Machine-learning estimates, not calculations

NbAs2 (20-1) (C2/m)/Zr2Si (001) (I4/mcm) interface
functional: ML-r²SCAN+rVV10
work of separation: 3.65 J/m²

P21/m ZrTe3(10-1) on Cmc21 Sr2Nb2O7(010)
functional: ML-r²SCAN+rVV10
remark: this method failed a lab check: work of separation
work of separation: 0.36 J/m²